Estimates for ideal, clean interfaces

With surrogate r²SCAN+rVV10, we obtain for a Pm-3m Ca3SnO(100)/Pa-3 MgTe2(100) stack an interface separation energy of 1.26 J m⁻².
Calculations on Ca(111) on Ti-ended PbTiO3(100) (tetragonal perovskite structure) with surrogate r²SCAN+rVV10 (remark: this method failed a lab check: a work of adhesion's change between two substrates) yield a work of interfacial separation per unit area of 2.34 J m⁻².
Calculations on Cmce KO(010) on P42/mnm MgF2(100) with surrogate r²SCAN+rVV10 yield an interface separation energy of 0.34 J m⁻².
Calculations on an I-4 Ti3Ge(101)/R-3m Ba3V2O8(0001) stack with surrogate r²SCAN+rVV10 (remark: this method failed a lab check: work of separation) yield an interface separation energy of 1.25 J m⁻².
Calculations on a P6_3/mmc Tc(10-11)/I4/mmm Ba2PbO4(001) stack with surrogate r²SCAN+rVV10 (remark: this method failed a lab check: work of separation) yield an interface separation energy of 2.46 J m⁻².
With surrogate r²SCAN+rVV10, we obtain for Pm-3n Mo3Ge(100) on Pbca HfO2(001) (remark: this method failed a lab check: work of separation) an interface separation energy of 2.26 J m⁻².
Calculations on a P6_3/mmc Zr(10-10)/P6_222 TaGe2(10-10) stack with surrogate r²SCAN+rVV10 yield an interface separation energy of 4.6 J m⁻².
With surrogate r²SCAN+rVV10, we obtain for the Al(001)/Ti-terminated Ti2AlN(0001) interface (remark: this method has passed no lab check, and failed one on pairs that react) a work of interfacial separation per unit area of 4.11 J m⁻².
With surrogate r²SCAN+rVV10, we obtain for a P4/nmm BaZrN2(001)/C2/m SrBi2O4(100) stack an interface separation energy of 0.39 J m⁻².
With surrogate r²SCAN+rVV10, we obtain for a P6_3/mmc Ti(0001)/Pnma Ni2Si(001) stack an interface separation energy of 4.96 J m⁻².
Calculations on Fm-3m Co(110) on P2/c YTaO4(010) with surrogate r²SCAN+rVV10 (remark: this method failed a lab check: work of separation) yield an interface separation energy of 1.22 J m⁻².
With surrogate r²SCAN+rVV10, we obtain for a Fm-3m Al(111)/I4/mmm Mn2Au(001) stack an interface separation energy of 3.08 J m⁻².